Estimated by a model fitted to DFT

## Hf0.5Zr0.5O2 in hafnia's polar orthorhombic form, with Hf and Zr in alternate (001) planes, Li occupying one Hf site as a nearest neighbour of Cd occupying one Hf site
ML-estimated HSE06 results
binding energy in the neutral charge state: 1.15 eV

## 4H-SiC, Mg on the Si site paired with a Si vacancy, q = +2
estimated r2SCAN results
kinetic barrier to long-range diffusion: 4.64 eV

## tetragonal ZrO2, 0 state of interstitially diffusing S
ML-r2SCAN results
activation energy for migration: 0.94 eV

## wurtzite ZnO, complex of Zr occupying one Zn site and a single F atom replacing O at nearest-neighbour separation
estimated HSE06 results
fixed-charge binding energy for F_O(+1) + Zr_Zn(+2) → F_O–Zr_Zn(+3): -1.17 eV

## monoclinic HfO2, Ti on the Hf sublattice immediately neighbouring an extra K atom between lattice sites
ML-estimated HSE06 results
remark: shallow levels aren't counted
E_C − ε(+2/+1): 5.44 eV

## 2H-WSe2 (P63/mmc), titanium at a tungsten site beside titanium on the tungsten site
surrogate HSE06 results
remark: shallow levels aren't counted
thermodynamic -1/-2 level above the valence band: 0.54 eV

## wurtzite AlN, Fe-on-Al substitution directly beside P on the N sublattice
ML-estimated HSE06 results
remark: shallow levels aren't counted
transition level above valence band (0/-1): 3.39 eV

## theta-Al2O3 (C2/m), N on O's site next to Zn on Al's site
estimated HSE06 results
binding energy (positive if they attract) (N_O(+3) + Zn_Al(+1) → N_O–Zn_Al(+4)): 1.48 eV

## rhombohedral LaAlO3, first-neighbour pair formed by the As_O substitutional defect and the H interstitial
ML-predicted HSE06 results
remark: shallow levels aren't counted
ε(0/-2) above the valence band maximum: 4.62 eV

## beta-Si3N4 (P63/m), single As atom replacing Si paired with interstitial Li at nearest-neighbour distance
estimated HSE06 results
fixed-charge binding energy (q = 0): 1.38 eV

## tetragonal SnO, complex of a vacancy on the oxygen site and interstitial copper
ML-predicted HSE06 results
binding energy (positive if they attract) (between neutral defects): 0.82 eV

## bulk 2H-MoS2, C substituting for S next to a Mn atom at an interstitial site
ML-HSE06 results
remark: shallow levels aren't counted
ε(+1/0) − E_V: 0.67 eV

## CaF2 (Fm-3m), mobile interstitial La, q = +3, fluorite-type
estimated r2SCAN results
long-range migration barrier: 2.92 eV

## zinc-blende GaAs, Se on As's site next to Ta on Ga's site
surrogate HSE06 results
pair binding energy for a Fermi level at the valence band's top: -0.83 eV

## bixbyite In2O3, Ca on In's site next to a vacancy of In
ML-HSE06 results
charge-conserving binding energy for Ca_In(0) + v_In(+1) → Ca_In–v_In(+1): 1.57 eV

## ZrSiO4 (I41/amd), Nb on Zr's site next to interstitial Be
estimated HSE06 results
remark: shallow levels aren't counted
position of the +3/+2 level above the VBM: 2.98 eV

## cubic Sc2O3 (Ia-3), nearest-neighbour configuration of Ca substituting for Sc and Ti on the Sc sublattice
ML-estimated HSE06 results
binding energy associated with Ca_Sc(-1) + Ti_Sc(-1) → Ca_Sc–Ti_Sc(-2): -0.17 eV

## CdTe (F-43m), Co atom at an interstitial site carrying total charge +2, zinc-blende
ML-predicted r2SCAN results
kinetic barrier to long-range diffusion: 0.47 eV

## fcc Cu, Zn on Cu moving with a neighbouring V_Cu
estimated r2SCAN results
activation energy for migration: 0.77 eV

## diamond cubic Si, extra, interstitial lithium atom paired with interstitial manganese
ML-HSE06 results
remark: shallow levels aren't counted
location of ε(+1/0) above the valence band edge: 0.95 eV

## bixbyite Y2O3, H_i-Ni_i complex
ML-predicted HSE06 results
remark: shallow levels aren't counted
thermodynamic charge transition level (0/-1) from the valence band: 3.65 eV

## rutile (TiO2), first-neighbour pair formed by the K_i defect and Co at an interstitial site
ML-HSE06 results
binding energy of the neutral pair: 0.04 eV

## zinc-blende AlAs (F-43m), Ag at an Al site next to substitutional Na on the Al sublattice
ML-estimated HSE06 results
remark: shallow levels aren't counted
transition level below conduction band (-3/-4): 0.16 eV

## rutile GeO2, As on Ge's site next to Zn on Ge's site
ML-estimated HSE06 results
reaction energy gain for As_Ge(+1) + Zn_Ge(0) → As_Ge–Zn_Ge(+1): 0.36 eV